{"formula": "C7H7Cl2CuCrO", "sg": "P-1", "xc": "ML-r2SCAN+rVV10", "hole mass [m_e]": 24.8}
{"formula": "Zr12Zn2Ga6Cu", "sg": "P6_3/mmc, no. 194", "xc": "ML-DFT-r2SCAN", "plasma frequency [eV]": 2.18}
{"formula": "Rh3Ga4Ge4", "sg": "I-43m, no. 217", "xc": "ML-DFT-r2SCAN", "estimated band gap [eV]": 0.00}
{"formula": "SrBi2O4", "sg": "Fd-3m", "case": "(100) surface, from the bulk band edges", "xc": "ML-DFT-r2SCAN", "ionization energy [eV]": 4.65}
{"formula": "Y4Co3Ga", "sg": "Pmm2", "case": "(001) surface", "xc": "ML-DFT-r2SCAN", "work function [eV]": 2.85}
{"formula": "CaTaTi3N5", "sg": "R3m, no. 160", "xc": "ML-DFT-r2SCAN", "shear modulus [GPa]": 177}
{"formula": "Sr2LuBiO6", "sg": "P21/c", "xc": "ML-G0W0 with spin-orbit coupling", "estimated band gap [eV]": 3.97}
{"formula": "BiZnScSe4", "sg": "P6_3/m, no. 176", "xc": "ML-r2SCAN+rVV10", "formation energy [eV/atom]": -1.01}
{"formula": "Bi4As3PO16", "sg": "Cm, no. 8", "case": "point defect O_i, growth conditions most conducive to defect formation", "xc": "ML-r2SCAN with HSE06 band edges", "remark": "further charges may be stable", "formation energy with Fermi level in mid gap [eV]": 1.70}
{"formula": "Y5AuAl4", "sg": "P4/mmm, no. 123", "xc": "ML-DFT-r2SCAN", "shear modulus [GPa]": 34.3}
{"formula": "melt-quenched amorphous Ge–As–Sb–Te–Se (6 at.% Ge, 22 at.% As, 9 at.% Sb, 12 at.% Te and 51 at.% Se)", "xc": "ML-r2SCAN+D3", "remark": "a learned potential made the glass", "formation energy [eV/atom]": -0.06}
{"formula": "Sr3Ca28La2Mn3Al9", "sg": "Imma", "case": "(110) surface", "xc": "ML-DFT-r2SCAN", "surface energy [J/m2]": 0.65}
{"formula": "YV3O9", "sg": "P6_3/mmc, no. 194", "case": "neutral point defect v_V, V-rich regime", "xc": "ML-DFT-r2SCAN", "formation energy [eV]": 12.05}
{"formula": "ScTiGaC", "sg": "R3m", "xc": "ML-DFT-r2SCAN", "plasma frequency [eV]": 3.95}
{"formula": "Sr3LiMg14Al3O22", "sg": "Cmcm, no. 63", "xc": "ML-DFT-r2SCAN", "estimated band gap [eV]": 4.59}
{"formula": "AgVF3", "sg": "P6_3mc, no. 186", "xc": "ML-DFT-r2SCAN", "formation energy [eV/atom]": -2.32}